Crystal; Space group; Method; Estimated optical absorption onset relative to Eg [eV]
Na3WCl7; P4/mbm; ML-r2SCAN+U+rVV10 shifted to the HSE06 gap; 0.73
KY9Ta4P2O29; P212121; ML-r2SCAN shifted to the HSE06 gap; 0.25
trigonal Ag2TiF6; P-31m, trigonal; ML-r2SCAN shifted to the HSE06 gap; 0.03
α-UOF4; -; ML-r2SCAN shifted to the HSE06 gap+SOC; 0.06